# Estimates from a network trained on simulations for possibly hypothetical materials (not first-principles results)

film of AlTi on a-HfO2 | ML-r²SCAN (remark: a learned potential made the glass) | unrelaxed work of separation: 2.62 J m-2
Fe3Bi on amorphous ZrO2 | ML-r²SCAN (remark: a learned potential made the glass) | unrelaxed work of separation: 0.22 J m-2
film of crystalline Bi3NbC4 on a-HfO2, with 2 interfacial O atoms per nm² | ML-r²SCAN (remark: a learned potential made the glass) | unrelaxed work of separation: 2.02 J m-2
Ru3Pb on amorphous HfO2 | ML-r²SCAN (remark: a learned potential made the glass) | unrelaxed work of separation: 0.37 J m-2
film of Ta3Tc on a-HfO2 | ML-r²SCAN (remark: a learned potential made the glass) | unrelaxed work of separation: 3.28 J m-2
film of Sr3Re on a-HfO2 | ML-r²SCAN (remark: a learned potential made the glass) | unrelaxed work of separation: 2.61 J m-2
film of crystalline AlPtN2 on a-SiO2 | ML-r²SCAN (remark: a learned potential made the glass) | unrelaxed work of separation: 1.13 J m-2
Al on amorphous ZrO2 | ML-r²SCAN (remark: a learned potential made the glass) | unrelaxed work of separation: 2.11 J m-2
film of SiZr on a-HfO2 | ML-r²SCAN (remark: a learned potential made the glass) | unrelaxed work of separation: 2.28 J m-2
HfRh on amorphous ZrO2 with 7 O/nm² between them | ML-r²SCAN (remark: a learned potential made the glass) | unrelaxed work of separation: 4.11 J m-2
film of largely disordered AlMg on a-ZrO2, with 2 interfacial O atoms per nm² | ML-r²SCAN (remark: a learned potential made the glass) | unrelaxed work of separation: 3.17 J m-2
film of crystalline Zr3HfC4 on a-HfSiO4 | ML-r²SCAN (remark: a learned potential made the glass) | unrelaxed work of separation: 1.25 J m-2
film of crystalline TiBi on a-ZrO2 | ML-r²SCAN (remark: a learned potential made the glass) | unrelaxed work of separation: 1.77 J m-2
film of AgCa on a-HfSiO4 | ML-r²SCAN (remark: a learned potential made the glass) | unrelaxed work of separation: 2.12 J m-2
TcTi on amorphous Al2O3 | ML-r²SCAN (remark: a learned potential made the glass) | unrelaxed work of separation: 3.04 J m-2
crystalline Os3Ru on amorphous Al2O3 | ML-r²SCAN (remark: a learned potential made the glass) | unrelaxed work of separation: 1.38 J m-2
film of largely disordered ScSr on a-HfO2 | ML-r²SCAN (remark: a learned potential made the glass) | unrelaxed work of separation: 3.57 J m-2
film of crystalline TiTaC2 on a-Al2O3, with 4.5 interfacial O atoms per nm² | ML-r²SCAN (remark: a learned potential made the glass) | unrelaxed work of separation: 2.51 J m-2
film of Zr3Sc on a-HfO2, with 7 interfacial O atoms per nm² | ML-r²SCAN (remark: a learned potential made the glass) | unrelaxed work of separation: 3.32 J m-2
film of TcZr on a-HfSiO4, with 2 interfacial O atoms per nm² | ML-r²SCAN (remark: a learned potential made the glass) | unrelaxed work of separation: 2.37 J m-2
Hf3Ba on amorphous Al2O3 | ML-r²SCAN (remark: a learned potential made the glass) | unrelaxed work of separation: 2.21 J m-2
film of Mn3Tc on a-Al2O3 | ML-r²SCAN (remark: a learned potential made the glass) | unrelaxed work of separation: 2.13 J m-2
Re3Bi on amorphous SiO2 | ML-r²SCAN (remark: a learned potential made the glass) | unrelaxed work of separation: 0.04 J m-2
film of crystalline NbW on a-HfO2, with 2 interfacial O atoms per nm² | ML-r²SCAN (remark: a learned potential made the glass) | unrelaxed work of separation: 3.14 J m-2